Estimates, from a fitted model

Columns: ML-estimated Debye temperature [K]; ML-estimated formation enthalpy [eV/atom]
Ga0.41Fe0.59 360, -0.16
MnAgSe3 183, -0.39
CrTe2O5Cl 289, -1.44
ZnSiSb2 280, -0.06
Gd2Ti3Ge5 359, -0.80
CaCo2 317, -0.04
Pr4Co2In0.985Ge3.76Si0.24 278, -0.75
AlTe (I4/mcm, No. 140) 214, -0.50